LiScAs2O7 (P21), 300 K by ML-DFT-r2SCAN -> C_V 2.28 MJ/(m³ K)
Sc3TaC4 (P-3m1) by ML-DFT-r2SCAN -> modulus of hydrostatic compression 186 GPa
BaLaAlVO6 (I-4m2) by ML-r2SCAN+U -> energy of the lowest non-ferromagnetic order relative to the ferromagnetic state -7 meV per magnetic atom
Y2TiFe6Si4Ni9Ir3 (Cmm2) by ML-DFT-r2SCAN -> estimated energy gap including spin-orbit interaction 0.01 eV
TiCuP2 (P4/nmm) by ML-DFT-r2SCAN -> largest intraband plasma frequency 4.57 eV
YCaSn3 (Cmcm) by ML-DFT-r2SCAN -> mean imaginary part of the interband dielectric function from 800 to 2500 nm 30.6
KAg2BiAt6 (R3) by ML-r2SCAN with spin–orbit coupling -> VB spin splitting 53.78 meV
Sr6WIr5 (Immm) by ML-DFT-r2SCAN -> C_abs/V of a small sphere in water (400–700 nm) 20.2 μm²/μm³
Sr3Al2As4 (C2/c), H_i by ML-r2SCAN+rVV10, against HSE06's band edges -> deepest defect level measured from the nearest band edge 0.63 eV
NaCaBiWO6 (Pna21) by ML-r2SCAN shifted to the HSE06 gap -> n (E ∥ c, λ = 589 nm) 2.08
Dy2NiSi2 (C2/m) by ML-DFT-r2SCAN -> mean imaginary part of the interband dielectric function from 800 to 2500 nm 25.4
tetragonal ZrO2(101)/AgAlS2(110) interface by ML-r2SCAN+rVV10 -> interface dipole barrier -1.16 eV
Zn2SiO4 (P-3m1) by ML-r2SCAN with spin–orbit coupling -> conduction-band spin-splitting coefficient α 0.0000 eV Å
Na3Ba2Sc6O12F (P63/m) by ML-r2SCAN shifted to the HSE06 gap -> Δn at 589 nm 0.041
Mn3VSe6 (R-3) by ML-DFT-r2SCAN -> energy of the lowest non-ferromagnetic order relative to the ferromagnetic state 27 meV per magnetic atom
K3Sr5PuNbO12 (C2/m) by ML-DFT-r2SCAN -> ΔH_f (incl. SOC) -2.83 eV/atom
LiBaAs (Pnma) by ML-r2SCAN+rVV10 and r2SCAN -> dimensionless Fröhlich coupling strength for electrons 1.28
YLa4As5 (Immm) by ML-DFT-r2SCAN -> reflectivity for light of wavelength 450 nm 33.8 %
amorphous zirconium silicon hafnium oxide (Zr0.63Si0.27Hf0.1O2) by ML-r2SCAN+rVV10 (remark: a learned potential made the glass) -> mean bond length 2.033 Å
BaLaCrO4 (I4mm) by ML-r2SCAN+U shifted to the HSE06 gap -> ordinary index n_o at 589 nm (E ⊥ c) 2.14
Zn2GaIn3Te8 (P4mm), at 300 K by ML-r2SCAN+rVV10 -> median phonon group velocity (heat-carrying modes) 1.45 km s⁻¹
BiPtP (P-6m2) by ML-DFT-r2SCAN -> interband imaginary permittivity ε″ at 5 eV 8.8
MgTiN2 (I41/amd), 300 K by ML-DFT-r2SCAN -> upper cut-off frequency enclosing 90% of the integrated spectral thermal conductivity κ(ω) 351 cm-1
Cd on AlGaN2(000-1) by ML-r2SCAN with HSE06 band edges (remark: this method failed a lab check) -> p-SBH 1.27 eV